Estimated by a model fitted to DFT

aluminium nitride (AlN), Sn_{Al}–Fe_{Al} complex | ML-predicted hybrid DFT (HSE06) | binding energy (positive if they attract) (Fe_Al(0) + Sn_Al(+1) → Fe_Al–Sn_Al(+1)): 0.01 eV